Neural-network predictions for possibly hypothetical materials (not calculations).

Formula; Space group; System; Theory; Remark; Result
tetragonal Zr4PtGa; No. 97; -; ML-DFT-r2SCAN; -; ε1 at 633 nm -6.7
platinum(100) [Fm-3m]/DyNiSb(110) [F-43m]; -; -; ML-r2SCAN+rVV10; -; potential step due to the interface dipole 2.21 eV
amorphous Ga44Sb37Al19; -; -; ML-r2SCAN+rVV10; a learned potential made the glass; avg. bond length 2.663 Å
In0.6875Al0.0625Ga0.25As/InAs1−xPx (x = 0.625) heterojunction on GaSb(001); -; -; ML-HSE06 + SOC; -; estimated band gap Eg of InAs0.375P0.625 0.67 eV
orthorhombic Al3CdSb5; No. 40; at a temperature of 300 K; ML-r2SCAN+rVV10; -; Λ_median of heat-carrying phonons 123 nm
monoclinic niobium oxytrifluoride; No. 5; -; ML-r2SCAN+rVV10 and r2SCAN; -; stiffness coefficient c44 33.2 GPa
cubic ruthenium tetroxide; -; Mn at an interstitial site; ML-r2SCAN+rVV10, against HSE06's band edges; -; distance of the deepest charge transition level from the closer band edge 1.44 eV
monoclinic Ag2GeSbSe4; No. 10; -; ML-r2SCAN+rVV10; -; heat of formation with spin-orbit effects included -0.18 eV per atom
tetragonal PdMoGeO6; No. 102; -; ML-r2SCAN shifted to the HSE06 gap; -; estimated absorption threshold measured from the band-gap energy 0.104 eV
trigonal CaCu2S2; No. 164; I-for-S substitution; ML-DFT-HSE06; further charges may be stable; donor level (+1/0) below Ec 0.11 eV
orthorhombic Sc10Al3Ga13Ir7Ru3; No. 47; -; ML-DFT-r2SCAN; -; DOS at EF 0.455 per eV per atom
triclinic CdFeBr4; No. 2; -; ML-r2SCAN and r2SCAN+rVV10; -; ωLO,max 235 cm^-1